Estimated by a model fitted to DFT

crystal; space group; system; method; result
rutile GeO2; P42/mnm; C substituting for O next to Si occupying one Ge site; ML-HSE06; binding energy evaluated at the conduction band's bottom -0.15 eV
zinc-blende ZnTe; -; single Y atom replacing Zn paired with substitutional Hf on the Zn site at nearest-neighbour distance; estimated HSE06; binding energy with the Fermi level at the valence band's top -0.45 eV
monoclinic HfO2; -; Lu on Hf's site next to interstitial C; estimated HSE06; binding energy of the -1 complex 0.31 eV
4H-SiC; -; S in place of one Si atom next to W replacing a Si atom; ML-estimated HSE06; binding energy (positive if they attract) (S_Si(+2) + W_Si(0) → S_Si–W_Si(+2)) 0.39 eV
α-Al2O3; -; nearest-neighbor pair of scandium at an aluminum site and carbon on the oxygen site; surrogate HSE06; binding energy of the -1 complex 0.21 eV
w-AlN; -; 1NN complex of a single Al vacancy with Mn on the Al sublattice; ML-predicted HSE06; pair binding energy for a Fermi level at the valence band's top -0.33 eV
β-Ga2O3; -; first-neighbour pair formed by an interstitial Cu atom and Zn occupying one Ga site; ML-estimated HSE06; binding energy of the +1 complex 1.23 eV
zinc-blende GaAs; -; As on Ga's site next to In on Ga's site; ML-estimated HSE06; binding energy, neutral complex from neutral partners 0.08 eV
monoclinic ZrO2; -; N_O-Li_i complex; ML-HSE06; fixed-charge binding energy for N_O(+4) + Li_i(+1) → N_O–Li_i(+5) -0.31 eV
zinc-blende InP; -; first-neighbour pair formed by Se occupying one P site and Cl on the P sublattice; estimated HSE06; binding energy (positive if they attract) (Fermi level at the valence band's top) -0.52 eV
wurtzite GaN; -; Cd on Ga's site next to Ni on Ga's site; ML-HSE06; binding energy with the Fermi level at the conduction band's bottom -0.38 eV
h-BN; -; K_B-H_i complex; ML-predicted HSE06; binding energy (positive if they attract) (K_B(-1) + H_i(+1) → K_B–H_i(0)) 3.99 eV
cubic Sc2O3; Ia-3; W_Sc-N_i complex; ML-estimated HSE06; energy released by the reaction W_Sc(+3) + N_i(+1) → W_Sc–N_i(+4) -0.4 eV
zinc-blende GaP; -; S_P substitution paired with a vacant Ga site; estimated HSE06; pair binding energy (S_P(+1) + v_Ga(-3) → S_P–v_Ga(-2)) 1.77 eV
anatase TiO2; I41/amd; Cl on O's site next to interstitial Be; estimated HSE06; neutral-state association energy -0.26 eV
diamond-cubic Ge; Fd-3m; Ag at a site normally held by Ge adjacent to the Fe_i defect; estimated HSE06; defect-pair binding energy for Ag_Ge(-1) + Fe_i(+1) → Ag_Ge–Fe_i(0) 0.96 eV